LaGa<sub>4</sub>Rh<sub>2</sub> [R-3m, No. 166] was studied in ML-DFT (r2SCAN), where its DOS(E<sub>F</sub>) equals 0.45 per eV per atom.